Estimates for ideal, clean interfaces

| Compound | Method | Work of separation [J/m²] |
|---|---|---|
| Fe<sub>4</sub>N(100) grown on LaBi(100) | surrogate r2SCAN+rVV10 | 1.99 |
| Ta<sub>2</sub>O<sub>5</sub>(100) grown on Rb<sub>2</sub>O(111) | surrogate r2SCAN+rVV10 | 0.56 |
| Ba<sub>2</sub>ZnO<sub>3</sub>(001) grown on RbDyO<sub>2</sub>(10-14) | surrogate r2SCAN+rVV10 | 0.82 |
| P-3m1 BaMg2P2(0001) on P-3m1 TiS2(0001) | surrogate r2SCAN+rVV10 | 0.72 |